Machine-learning estimates, not calculations

With ML-estimated HSE06, we obtain for the phosphorus-beryllium pair (PSi–BeSi) in Si a pairing energy (Be_Si′′ + P_Si• -> (Be_Si-P_Si)′, positive = bound) of 1.13 eV.
With ML-predicted HSE06, we obtain for Mo on Hf's site next to Y on Hf's site in monoclinic HfO2 (P21/c) a pairing energy (Mo_Hf× + Y_Hf′ -> (Mo_Hf-Y_Hf)′, positive = bound) of 0.06 eV.
Calculations on fluorine diffusing interstitially in SiC (F4̄3m) (3C, +1 charge state) with surrogate r2SCAN yield a migration barrier of 2.37 eV.